Surrogate-model predictions for known or invented materials.

We ran ML-r2SCAN meta-GGA on LaTiS<sub>2</sub>N (103) in No. 24 and found that its E<sub>vac</sub> − E<sub>VBM</sub> is 5.62 eV.